Properties predicted by machine learning (not first-principles results)

compound; space group; system; functional; remark; result
β-Al1.25In0.25Ga0.5O3/β-AlGa0.5In0.5O3 heterojunction, (001) orientation, at the in-plane lattice constant of β-Al0.75Ga1.25O3; -; -; an ML model of a dielectric-dependent hybrid+SOC; this method failed a lab check; hole barrier from the first layer into the second -0.31 eV
a-Se-Te-Ga-Ge (25 at.% Te, 9 at.% Ga and 5 at.% Ge, balance Se); -; -; an ML model of a learned potential; -; density 4.72 g/cm³
TaNb2C2; C2/c; -; ML-r2SCAN, quasi-harmonic to first order; -; mean linear thermal expansion at 300 K by r2SCAN 4.7 10⁻⁶/K
Fr2AgScI6; Fm-3m; -; ML-r2SCAN+rVV10; -; formation energy -1.34 eV per atom
a-(Nb0.74Ta0.26)2O5; -; -; ML-r2SCAN+rVV10; a learned potential made the glass; Young's modulus 70 GPa
GaAs0.5625Sb0.4375/Al0.125Ga0.875As0.625Sb0.375 on GaAs(110); -; -; ML-HSE06+SOC; this method failed a lab check; hole barrier from the first layer into the second 0.10 eV
Mg3CuAu4(1 0 4) surface; P4/mmm; -; ML-DFT (r2SCAN); -; work function 4.26 eV
a-SiO2/(Mo,Li)O_x/a-HfO2 (Mo:Li = 75:25 in the interlayer); -; -; ML-DFT (r2SCAN); "a learned potential made the glass; this method failed a lab check; the HfO2 is largely crystalline"; threshold shift -0.570 V
a-Se-Te-Sb (36 at.% Te and 23 at.% Sb, balance Se); -; -; ML-r2SCAN+rVV10; a learned potential made the glass; Young's modulus 19.6 GPa
FrCoBr3; P63/mmc; -; ML-r2SCAN+U+rVV10; -; mean electron effective mass 23.7 electron masses
Ho2MgPtSe6; P21/c; vacancy on the Ho sublattice, at the chemical potential limit most favorable to the defect; ML-r2SCAN with HSE06 band edges; further charges may be stable; formation energy with Fermi level in mid gap 1.58 eV
La5MgIr3O16; P-1; -; ML-DFT (r2SCAN); -; bulk modulus 147 GPa
YMg (110) [Pm-3m] with a BaNiF6 (11-20) [R-3m] overlayer, lattice match 2; -; -; ML-r2SCAN+rVV10; this method failed a lab check; work of separation 5.05 J/m²
LaYAl4Ru5; Fmmm; -; ML-DFT (r2SCAN); -; formation energy -0.52 eV per atom
a-SiO2/(Bi,P)O_x/a-HfO2 (Bi:P = 75:25 in the interlayer); -; -; ML-DFT (r2SCAN); "a learned potential made the glass; this method failed a lab check; the HfO2 is largely crystalline"; threshold shift -0.710 V
Cs2PtGe2(0 1 0) surface; P-1; -; ML-DFT (r2SCAN); -; work function 1.38 eV
a-SiO2/(Rb,Nb)O_x/a-HfO2 (Rb:Nb = 75:25 in the interlayer); -; -; ML-DFT (r2SCAN); "a learned potential made the glass; this method failed a lab check; the HfO2 is largely crystalline"; threshold shift -1.645 V
MnSi2B2O8(1 1 0) surface; P-1; -; ML-RPBE; -; adsorption energy of H by RPBE 1.04 eV
NaBiO3; Pccn; (010) surface; ML-DFT (r2SCAN); -; surface energy 0.90 J/m²
ZnGeS2; P21; -; ML-r2SCAN+rVV10; -; estimated band gap 1.71 eV
ML PtTe2 in contact with Sn (101); -; -; ML-r2SCAN+rVV10; -; unrelaxed work of separation 0.53 J/m²
ML Bi2Te3 in contact with Os (10-10); -; -; ML-r2SCAN+rVV10 with HSE06 band edges; this method failed a lab check; electron barrier -0.48 eV
Ba(OH)I; Pnma; -; ML-r2SCAN and r2SCAN+rVV10; -; electronic permittivity 3.38
La6Zn10Cu9W; Cmcm; -; ML-DFT-PBEsol; -; estimated band gap 0.00 eV
MgGaIrSe4; P-42m; -; ML-DFT (r2SCAN); without LO-TO splitting; highest zone-center phonon frequency 306 cm⁻¹
AlP (110) with an YAs overlayer; -; -; ML-DFT (r2SCAN); -; interface energy 0.85 J/m²
Mg4Nb2O9(0001) surface; P63/m; from the bulk band edges; ML-hybrid DFT (HSE06); -; ionization potential 6.58 eV
ML WSi2N4 in contact with Pt3Sn (111); -; -; ML-r2SCAN+rVV10 with HSE06 band edges; this method failed a lab check; electron barrier 1.56 eV
a-Se-Ge-Sb-As (24 at.% Ge, 19 at.% Sb and 2 at.% As, balance Se); -; -; ML-r2SCAN with HSE06's shift; "a learned potential made the glass; this method failed a lab check"; estimated Tauc gap 1.33 eV
Ag2CdSiS4; Pmn21; neutral vacancy on the Cd sublattice, cadmium-rich environment; ML-DFT (r2SCAN); -; formation energy 2.91 eV
non-crystalline Al0.9Te0.1O0.926N0.416; -; -; ML-r2SCAN with HSE06's shift; "a learned potential made the glass; this method failed a lab check"; estimated Tauc gap 4.07 eV
P21/m TaS3(10-1) on R-3m Bi2Se3(0001); -; -; ML-r2SCAN+rVV10; this method failed a lab check; work of separation 0.26 J/m²